ML estimates for real and hypothetical materials (not simulated directly).

| crystal | space group | system | theory | remark | result |
|---|---|---|---|---|---|
| Y3NaSnS7 | P63 | neutral Y vacancy, Y-rich | ML-r2SCAN | - | formation energy E_f 8.84 eV |
| trigonal CsS₂Sc | P3₁21 | platinum on the cesium site | ML-r2SCAN+rVV10 with HSE06 band edges | further charges may be stable | (-1/0) charge transition level above the VBM 1.85 eV |
| ZnSn2Sb3 | P-4m2 | - | ML-r2SCAN | - | estimated band-gap energy 0.00 eV |
| amorphous tin bismuth oxide (Bi/(Sn+Bi) = 0.44) | - | - | ML-r2SCAN+rVV10 | a learned potential made the glass | gravimetric density 7.44 g cm⁻³ |